Estimated by a model fitted to DFT

With ML-predicted HSE06, we obtain for the nearest-neighbour configuration of Ga occupying one N site and a single Ca atom replacing Si in β-Si3N4 (remark: shallow levels aren't counted) a -3/-4 transition level relative to the CBM (downward) of 0.41 eV.

With estimated HSE06, we obtain for a fluorine interstitial beside magnesium in place of one gallium atom in β-Ga2O3 (remark: shallow levels aren't counted) a charge transition level (-1/-2) below the conduction band minimum of 2.31 eV.

With estimated HSE06, we obtain for interstitial N in the first coordination shell of the Sn-on-Zn substitution in zinc-blende ZnTe (remark: shallow levels aren't counted) a E_C − ε(+1/-1) of 0.87 eV.

With surrogate HSE06, we obtain for the Cr interstitial as a nearest neighbour of Fe at a site normally held by Ge in alpha-quartz GeO2 (space group P3121) (remark: shallow levels aren't counted) a charge transition level (+2/+1) below the conduction band minimum of 4.14 eV.

Calculations on substitutional Mg on the Hf site next to one Cr atom in an interstitial position in polar orthorhombic HfO2 with estimated HSE06 (remark: shallow levels aren't counted) yield a transition level below conduction band (-2/-3) of 0.66 eV.

With estimated HSE06, we obtain for the F_N-Y_B complex in BN (space group F-43m) (remark: shallow levels aren't counted) a transition level below conduction band (+1/0) of 2.19 eV.

Calculations on a Cu interstitial paired with an O_i interstitial in monoclinic ZrO2 (space group P21/c) with estimated HSE06 (remark: shallow levels aren't counted) yield a distance of the 0/-1 level below the conduction band of 2.34 eV.

Calculations on a nearest-neighbor pair of interstitial Cu and a V_O vacancy in alpha-quartz SiO2 with estimated HSE06 (remark: shallow levels aren't counted) yield a transition level below conduction band (0/-1) of 1.65 eV.

Calculations on W on In's site next to Y on In's site in CuAu-I ordered InGaAs2 (space group P-4m2) (an ordered alloy) with ML-predicted HSE06 (remark: shallow levels aren't counted) yield a distance of the +2/+1 level below the conduction band of 0.41 eV.

Calculations on Ca at a site normally held by Zr paired with the Al_Zr substitutional defect at nearest-neighbour distance in Hf0.5Zr0.5O2 in hafnia's polar orthorhombic form, with Hf and Zr in alternate (001) planes with ML-predicted HSE06 (remark: shallow levels aren't counted) yield a 0/-1 level below the conduction band minimum of 4.52 eV.

With ML-predicted HSE06, we obtain for niobium at a lanthanum site next to a tungsten atom occupying a lanthanum site in hexagonal La2O3 (remark: shallow levels aren't counted) a transition level below conduction band (+4/+3) of 2.61 eV.

With ML-estimated HSE06, we obtain for interstitial Be next to interstitial K in HfSiO4 (space group I41/amd) (remark: shallow levels aren't counted) a ε(-1/-2) measured down from the conduction band edge of 0.41 eV.